According to ML-GW (G0W0@r2SCAN), MgZrF6 in R-3 has a predicted band gap with spin-orbit coupling of 9.09 eV. At the ML-DFT-r2SCAN level, Co4PdRhIr2 in Pca21 shows a net magnetic moment of 1.346 μB per atom.